## Ruddlesden–Popper BaLa<sub>2</sub>In<sub>2</sub>O<sub>7</sub>, As in an interstitial position (As<sub>i</sub>), optimal growth conditions for forming the defect
ML-r²SCAN with HSE06 band edges results
remark: further charges may be stable
formation energy (E<sub>F</sub> = E<sub>g</sub>/2): 3.6 eV

## monoclinic Mg<sub>2</sub>ScIn<sub>3</sub>C<sub>2</sub>N<sub>8</sub> (P2<sub>1</sub>/c), antisite In on the N sublattice (In<sub>N</sub>), optimal growth conditions for forming the defect
ML-r²SCAN with HSE06 band edges results
remark: further charges may be stable
formation energy (E<sub>F</sub> = E<sub>g</sub>/2): 3.8 eV

## Cu2InPSe4 (I-4), Se on In's site, in the growth that favours it most
ML-r²SCAN with HSE06 band edges results
remark: further charges may be stable
formation energy (E<sub>F</sub> = E<sub>g</sub>/2): 1.2 eV

## CsOH (Pnma), Cl on O's site, in the growth that favours it most
ML-r²SCAN with HSE06 band edges results
remark: further charges may be stable
formation energy (E<sub>F</sub> = E<sub>g</sub>/2): 1.1 eV

## orthorhombic Zn<sub>4</sub>Sn<sub>3</sub>As<sub>3</sub>P<sub>5</sub> (Pccm), antisite Sn on the Zn sublattice (Sn<sub>Zn</sub>), optimal growth conditions for forming the defect
ML-r²SCAN with HSE06 band edges results
remark: further charges may be stable
formation energy (E<sub>F</sub> = E<sub>g</sub>/2): 1.2 eV

## Cs2Te (Pnma), I on Te's site
an ML model of the study of a defect (r²SCAN+rVV10, against HSE06's band edges) results
remark: further charges may be stable
defect formation energy at mid-gap under the most favorable growth conditions: -0.4 eV

## orthorhombic SbSiSe (Pnna), Se vacancy defect (v<sub>Se</sub>), optimal growth conditions for forming the defect
ML-r²SCAN with HSE06 band edges results
remark: further charges may be stable
formation energy (E<sub>F</sub> = E<sub>g</sub>/2): 1.4 eV

## monoclinic Ge<sub>2</sub>SnAs<sub>3</sub> (C2/m), Ge vacancy defect (v<sub>Ge</sub>), optimal growth conditions for forming the defect
ML-r²SCAN+rVV10 with HSE06 band edges results
remark: further charges may be stable
formation energy (E<sub>F</sub> = E<sub>g</sub>/2): 1.2 eV

## monoclinic Zn<sub>2</sub>V<sub>2</sub>O<sub>7</sub> (zinc pyrovanadate) (C2/c), Li substituting for Zn (Li<sub>Zn</sub>), optimal growth conditions for forming the defect
ML-r²SCAN with HSE06 band edges results
remark: further charges may be stable
formation energy (E<sub>F</sub> = E<sub>g</sub>/2): 0.7 eV

## RbYS2 (R-3m), Zr on Y's site, in the growth that favours it most
ML-r²SCAN+rVV10 with HSE06 band edges results
remark: further charges may be stable
formation energy (E<sub>F</sub> = E<sub>g</sub>/2): -0.6 eV

## rhombohedral Na<sub>3</sub>Sn<sub>2</sub>ClF<sub>6</sub> (R-3c), Mg substituting for Na (Mg<sub>Na</sub>), optimal growth conditions for forming the defect
ML-r²SCAN with HSE06 band edges results
remark: further charges may be stable
formation energy (E<sub>F</sub> = E<sub>g</sub>/2): 0.7 eV

## orthorhombic CsTl<sub>2</sub>NbO<sub>4</sub> (Pmn2<sub>1</sub>), O vacancy defect (v<sub>O</sub>), optimal growth conditions for forming the defect
ML-r²SCAN with HSE06 band edges results
remark: further charges may be stable
formation energy (E<sub>F</sub> = E<sub>g</sub>/2): 1.7 eV

## tetragonal Bi<sub>2</sub>OSe<sub>2</sub> (P4/nmm), Pb substituting for Bi (Pb<sub>Bi</sub>)
an ML model of the study of a defect (r²SCAN+rVV10, against HSE06's band edges) results
remark: further charges may be stable
defect formation energy at mid-gap under the most favorable growth conditions: 0.4 eV

## tetragonal AgCd<sub>2</sub>AlTe<sub>4</sub> (I-42m), antisite Cd on the Al sublattice (Cd<sub>Al</sub>), optimal growth conditions for forming the defect
ML-r²SCAN+rVV10 with HSE06 band edges results
remark: further charges may be stable
formation energy (E<sub>F</sub> = E<sub>g</sub>/2): 0.2 eV

## orthorhombic Rb<sub>2</sub>ScHfO<sub>3</sub>N (Pmm2), antisite N on the Rb sublattice (N<sub>Rb</sub>), optimal growth conditions for forming the defect
ML-r²SCAN with HSE06 band edges results
remark: further charges may be stable
formation energy (E<sub>F</sub> = E<sub>g</sub>/2): 3.5 eV

## MgAs4 (P41212), Se on As's site, in the growth that favours it most
ML-r²SCAN with HSE06 band edges results
remark: further charges may be stable
formation energy (E<sub>F</sub> = E<sub>g</sub>/2): 1.4 eV

## tetragonal CuZn<sub>2</sub>InS<sub>4</sub> (I-42m), antisite In on the Zn sublattice (In<sub>Zn</sub>), optimal growth conditions for forming the defect
ML-r²SCAN with HSE06 band edges results
remark: further charges may be stable
formation energy (E<sub>F</sub> = E<sub>g</sub>/2): 0.1 eV

## huntite CaMg<sub>3</sub>(CO<sub>3</sub>)<sub>4</sub>, O vacancy defect (v<sub>O</sub>), optimal growth conditions for forming the defect
ML-r²SCAN with HSE06 band edges results
remark: further charges may be stable
formation energy (E<sub>F</sub> = E<sub>g</sub>/2): 2.5 eV

## monoclinic Ag<sub>2</sub>In<sub>2</sub>SeS<sub>3</sub> (C2), F substituting for Se (F<sub>Se</sub>), optimal growth conditions for forming the defect
ML-r²SCAN with HSE06 band edges results
remark: further charges may be stable
formation energy (E<sub>F</sub> = E<sub>g</sub>/2): 1.0 eV

## cubic CuO (copper monoxide) (Fm-3m), Cu self-interstitial (Cu<sub>i</sub>), optimal growth conditions for forming the defect
ML-r²SCAN with HSE06 band edges results
remark: further charges may be stable
formation energy (E<sub>F</sub> = E<sub>g</sub>/2): 2.8 eV

## α-strontium monoaluminate, F substituting for O (F<sub>O</sub>), optimal growth conditions for forming the defect
ML-r²SCAN with HSE06 band edges results
remark: further charges may be stable
formation energy (E<sub>F</sub> = E<sub>g</sub>/2): -0.1 eV

## orthorhombic CaZrO<sub>3</sub> (calcium zirconium trioxide) (Pnma), Na in an interstitial position (Na<sub>i</sub>)
an ML model of the study of a defect (r²SCAN, against HSE06's band edges) results
remark: further charges may be stable
defect formation energy at mid-gap under the most favorable growth conditions: 1.2 eV

## orthorhombic Ag<sub>2</sub>SnTe<sub>2</sub>Se (Cmc2<sub>1</sub>), antisite Ag on the Sn sublattice (Ag<sub>Sn</sub>), optimal growth conditions for forming the defect
ML-r²SCAN+rVV10 with HSE06 band edges results
remark: further charges may be stable
formation energy (E<sub>F</sub> = E<sub>g</sub>/2): 1.2 eV

## Zn7P10 (Fdd2), interstitial F, in the growth that favours it most
ML-r²SCAN with HSE06 band edges results
remark: further charges may be stable
formation energy (E<sub>F</sub> = E<sub>g</sub>/2): 1.0 eV